Estimates, from a fitted model

For each compound: ML-estimated atomic volume [Å³ per atom]; ML-estimated melting point [kelvin]; ML-estimated bulk modulus [gigapascals]
Li4PtC3N2F4 12.95 730 30.4
YMoN3 13.83 1700 95
RbAlSnS4 28.2 1100 18.8
CsBAsP2HO9 13.85 870 31.3
Pt11Ni2 14.51 1700 270
YPd13 15.54 1800 177
GaCu2P2O7 12.01 1000 57
Na2Ag10PbO8 15.61 970 72
Na2CNMoBrO4 17.18 800 23.6
CeHC3Se6 23.2 680 17.8
AlCl5I6O2F2 29.1 400 12.3
KMn2Ru2Si4F2O24 15.64 710 26.8
PtSi3Sr2 23.1 1600 70
BaScAgO3 [P21/m] 15.82 1700 102
MgAuHO3 [P21/c] 10.73 1100 82
Na2Hf3OF12 12.33 1200 78